# Neural-network predictions (not first-principles results)

[ML-r2SCAN+rVV10] Ti(0001) on PbF2(111) (remark: this method failed a lab check): ideal work of separation (W_sep) = 2.86 J/m^2
[ML-r2SCAN+rVV10] In(101) on LaPO4(010) (remark: this method failed a lab check): ideal work of separation (W_sep) = 0.38 J/m^2
[ML-r2SCAN+rVV10] Ir(111) on Li3PO4(010) (remark: this method failed a lab check): ideal work of separation (W_sep) = 0.73 J/m^2
[ML-r2SCAN+rVV10] Ni(111) on HfC(110) (remark: this method failed a lab check): ideal work of separation (W_sep) = 4.59 J/m^2
[ML-r2SCAN+rVV10] Cu(111) on RhSi(110) (FeSi structure) (remark: this method failed a lab check): ideal work of separation (W_sep) = 2.98 J/m^2
[ML-r2SCAN+rVV10] Zn(0001) on BaO-terminated BaTiO3(001) (remark: this method failed a lab check): ideal work of separation (W_sep) = 0.65 J/m^2
[ML-r2SCAN+rVV10] Rh(111) on CoO-terminated PtCoO2(01−11) (remark: this method failed a lab check): ideal work of separation (W_sep) = 2.77 J/m^2
[ML-r2SCAN+rVV10] Au(001) on TiO2-ended SrTiO3(001) (cubic perovskite structure) (remark: this method failed a lab check): ideal work of separation (W_sep) = 0.93 J/m^2
[ML-r2SCAN+rVV10] Ta(110) on ZrC(110) (remark: this method failed a lab check): ideal work of separation (W_sep) = 4.93 J/m^2
[ML-r2SCAN+rVV10] Al(001) on Re-terminated ReB2(0001) (remark: this method failed a lab check): ideal work of separation (W_sep) = 4.27 J/m^2
[ML-r2SCAN+rVV10] Ni(111) on Al-terminated Ti2AlC(0001) (remark: this method failed a lab check): ideal work of separation (W_sep) = 4.23 J/m^2
[ML-r2SCAN+rVV10] W(110) on BeO(10−10) (wurtzite structure) (remark: this method failed a lab check): ideal work of separation (W_sep) = 1.09 J/m^2
[ML-r2SCAN+rVV10] Ni(001) on TiB(210) (remark: this method failed a lab check): ideal work of separation (W_sep) = 4.81 J/m^2
[ML-r2SCAN+rVV10] TiAl(101) on HfC(110) (remark: this method failed a lab check): ideal work of separation (W_sep) = 4.51 J/m^2
[ML-r2SCAN+rVV10] Al3Sc(111) on Ti-terminated PbTiO3(100) (remark: this method failed a lab check): ideal work of separation (W_sep) = 1.48 J/m^2
[ML-r2SCAN+rVV10] Cu(001) on Mo-ended Mo3Si(001) (A15 structure) (remark: this method failed a lab check): ideal work of separation (W_sep) = 3.49 J/m^2
[ML-r2SCAN+rVV10] Ir(111) on MgF2(110) (rutile structure) (remark: this method failed a lab check): ideal work of separation (W_sep) = 0.57 J/m^2
[ML-r2SCAN+rVV10] AgMg(110) on BaF2(110) (remark: this method failed a lab check): ideal work of separation (W_sep) = 0.56 J/m^2
[ML-r2SCAN+rVV10] Pt3Sn(111) on NiGe(111) (MnP structure) (remark: this method failed a lab check): ideal work of separation (W_sep) = 2.70 J/m^2
[ML-r2SCAN+rVV10] Mo(110) on LiTaO3(11−20) (remark: this method failed a lab check): ideal work of separation (W_sep) = 2.17 J/m^2
[ML-r2SCAN+rVV10] Cr(110) on RuO2(110) (rutile structure) (remark: this method failed a lab check): ideal work of separation (W_sep) = 3.93 J/m^2
[ML-r2SCAN+rVV10] In(101) on CoSi2(110) (remark: this method failed a lab check): ideal work of separation (W_sep) = 1.90 J/m^2
[ML-r2SCAN+rVV10] Os(0001) on ThO2(111) (remark: this method failed a lab check): ideal work of separation (W_sep) = 1.35 J/m^2
[ML-r2SCAN+rVV10] W(110) on Sr-ended SrHfO3(101) (orthorhombic perovskite structure) (remark: this method failed a lab check): ideal work of separation (W_sep) = 1.23 J/m^2
[ML-r2SCAN+rVV10] Au(001) on GaPO4(01−12) (remark: this method failed a lab check): ideal work of separation (W_sep) = 0.59 J/m^2
[ML-r2SCAN+rVV10] Ir(001) on Pt2Si(112) (remark: this method failed a lab check): ideal work of separation (W_sep) = 4.23 J/m^2
[ML-r2SCAN+rVV10] V(110) on B-ended ReB2(0001) (rhenium diboride structure) (remark: this method failed a lab check): ideal work of separation (W_sep) = 5.54 J/m^2
[ML-r2SCAN+rVV10] Ag(111) on NaTaO3(001) (remark: this method failed a lab check): ideal work of separation (W_sep) = 0.59 J/m^2
[ML-r2SCAN+rVV10] Cr(110) on TiSi-ended Ti5Si3(0001) (Mn5Si3 structure) (remark: this method failed a lab check): ideal work of separation (W_sep) = 3.74 J/m^2
[ML-r2SCAN+rVV10] Ca(111) on ZrC(001) (remark: this method failed a lab check): ideal work of separation (W_sep) = 1.52 J/m^2
[ML-r2SCAN+rVV10] Ga(010) on Bi2O3(010) (remark: this method failed a lab check): ideal work of separation (W_sep) = 0.72 J/m^2
[ML-r2SCAN+rVV10] Ta(110) on La-terminated La2SiO5(010) (remark: this method failed a lab check): ideal work of separation (W_sep) = 1.49 J/m^2